Estimated by a model fitted to DFT

Compound; Space group; System; Theory; Remark; Result
C; Fd-3m; nearest-neighbor pair of a Si_C substitution and a N_C substitution; estimated HSE06; shallow levels aren't counted; transition level for +1/0 relative to the VBM 3.58 eV
wurtzite GaN; -; complex of Si substituting for N and Zn substituting for Ga; estimated HSE06; shallow levels aren't counted; ε(+2/0) above the valence band maximum 1.09 eV